Surrogate-model predictions

According to ML-estimated HSE06, a lanthanum substitutional on hafnium paired with a fluorine interstitial (La_Hf–F_i) in monoclinic hafnium dioxide [P21/c, No. 14] has a binding energy (positive if they attract) (La_Hf(0) + F_i(+1) → La_Hf–F_i(+1)) of 1.68 eV.

According to estimated HSE06, a cadmium substitutional on germanium paired with a copper substitutional on germanium (Cd_Ge–Cu_Ge) in α-quartz germanium oxide (remark: shallow levels aren't counted) has a transition level above valence band (-2/-3) of 3.57 eV.

At the estimated r2SCAN level, migration of the Sn_C–V_C pair in 4H-carborundum (1+ charge state) shows a migration barrier of 4.96 eV.

According to ML-HSE06, an antimony substitutional on gallium paired with a zirconium substitutional on gallium (Sb_Ga–Zr_Ga) in beta-gallia (remark: shallow levels aren't counted) has a transition level above valence band (+3/+1) of 2.98 eV.

According to ML-HSE06, In on Zn's site next to interstitial Cu in wurtzite ZnO [P63mc] has a binding energy (positive if they attract) (In_Zn(+1) + Cu_i(+1) + 2 e⁻ → In_Zn–Cu_i(0)) of -0.47 eV.

According to surrogate HSE06, an arsenic-on-gallium antisite defect paired with a molybdenum substitutional on gallium (As_Ga–Mo_Ga) in gallium(III) arsenide has a binding energy (positive if they attract) (As_Ga(+1) + Mo_Ga(0) → As_Ga–Mo_Ga(+1)) of 0.37 eV.

At the ML-estimated HSE06 level, an arsenic substitutional on indium paired with a silicon substitutional on gallium (As_In–Si_Ga) in indium gallium zinc oxide [P2/m, No. 10] (alloy with ordered site occupancy) shows a binding energy (positive if they attract) (Fermi level at mid-gap) of -0.43 eV.

At the ML-estimated HSE06 level, a magnesium substitutional on silicon paired with a nitrogen interstitial (Mg_Si–N_i) in alpha-quartz silicon dioxide [P3221, No. 154] (remark: shallow levels aren't counted) shows a transition level above valence band (+1/0) of 2 eV.

At the estimated HSE06 level, a chromium interstitial paired with an oxygen self-interstitial (Cr_i–O_i) in rutile titania [P42/mnm, No. 136] (remark: shallow levels aren't counted) shows a transition level below conduction band (+4/+3) of 2.86 eV.

At the ML-estimated HSE06 level, a niobium substitutional on aluminum paired with a tantalum substitutional on aluminum (Nb_Al–Ta_Al) in corundum (aluminium oxide) shows a binding energy (positive if they attract) (Nb_Al(-1) + Ta_Al(-2) → Nb_Al–Ta_Al(-3)) of 1.37 eV.

At the estimated r2SCAN level, nitrogen diffusing interstitially in cadmium(II) telluride (3- charge state) shows a migration barrier of 1.37 eV.

According to ML-predicted HSE06, S on O's site next to interstitial Ni in monoclinic ZrO2 [P21/c] (remark: shallow levels aren't counted) has a transition level above valence band (+2/+1) of 2.34 eV.

According to estimated HSE06, a nitrogen-site vacancy paired with a cobalt interstitial (V_N–Co_i) in aluminium nitride (remark: shallow levels aren't counted) has a transition level above valence band (-1/-2) of 5.15 eV.

At the estimated HSE06 level, phosphorus on a lattice site paired with a chromium interstitial (P_Si–Cr_i) in elemental silicon (remark: shallow levels aren't counted) shows a transition level above valence band (+2/+1) of 0.57 eV.

At the ML-estimated HSE06 level, a zirconium substitutional on calcium paired with a zirconium substitutional on calcium (Zr_Ca–Zr_Ca) in fluorite calcium difluoride (remark: shallow levels aren't counted) shows a transition level above valence band (+2/+1) of 7.24 eV.

According to surrogate HSE06, an antimony substitutional on gallium paired with a gallium-site vacancy (Sb_Ga–V_Ga) in gallium(III) nitride (remark: shallow levels aren't counted) has a transition level below conduction band (+2/+1) of 2.7 eV.

According to surrogate r2SCAN, migration of the Zr_Ga–V_Ga pair in gallium(III) antimonide (neutral charge state) has a migration barrier of 1.8 eV.